Machine-learning estimates, not calculations

When diffusion of the Ga_In-v_In complex in bixbyite indium oxide (q = -3) is calculated with ML-predicted r2SCAN, the migration barrier is 2.13 eV. We ran estimated HSE06 on the Sc–S complex (Sc_Hf–S_O) in ferroelectric orthorhombic hafnium oxide (remark: shallow levels aren't counted) and found that its (2-/-) CTL above the VBM is 5.97 eV. When Hf on Si's site next to Y on Si's site in β-Si3N4 in P63/m is calculated with ML-HSE06 (remark: shallow levels aren't counted), the (2-/-) CTL above the VBM is 5.02 eV. We ran ML-predicted HSE06 on Re on Si's site next to Se on O's site in α-quartz SiO2 in P3221 and found that its binding energy E_b (> 0 is attractive) for Re_Si²⁺ + Se_O⁺ ⇌ (Re_Si-Se_O)³⁺ is 0.13 eV. When the Sr–As complex (Sr_Hf–As_O) in HZO in Pc (alloy in an ordered configuration) is calculated with estimated HSE06, the binding energy E_b (> 0 is attractive) for As_O⁵⁺ + Sr_Hf²⁻ ⇌ (As_O-Sr_Hf)³⁺ is 2.45 eV. We ran estimated r2SCAN on Fe migration by the interstitial mechanism in ZrO2 in P21/c (monoclinic, charge +2) and found that its migration barrier is 3.09 eV. When the vacancy–Sr complex (v_Al–Sr_Al) in θ-alumina in C2/m is calculated with surrogate HSE06, the binding energy E_b (> 0 is attractive) for Sr_Al⁺ + v_Al⁺ ⇌ (Sr_Al-v_Al)²⁺ is 1.85 eV. We ran ML-HSE06 on the Sn–Pd complex (Sn_Si–Pd_C) in 4H-silicon carbide (remark: shallow levels aren't counted) and found that its (-/0) CTL below the CBM is 1.2 eV. When the Ga–Nb complex (Ga_i–Nb_Ga) in wurtzite gallium nitride in P63mc is calculated with estimated HSE06 (remark: shallow levels aren't counted), the (+/2+) CTL above the VBM is 1.99 eV. We ran ML-estimated HSE06 on S on O's site next to Y on Ga's site in β-Ga2O3 in C2/m (remark: shallow levels aren't counted) and found that its (0/2+) CTL above the VBM is 1.71 eV. When the Pd–Nb complex (Pd_Si–Nb_Si) in silicon-I is calculated with ML-predicted HSE06, the binding energy E_b (> 0 is attractive) for Nb_Si⁰ + Pd_Si⁻ ⇌ (Nb_Si-Pd_Si)⁻ is 1.09 eV. We ran estimated HSE06 on the Li–Si complex (Li_i–Si_O) in wurtzite zinc oxide in P63mc and found that its binding energy E_b (> 0 is attractive) for Si_O⁰ + Li_i⁺ ⇌ (Si_O-Li_i)⁺ is 0.33 eV.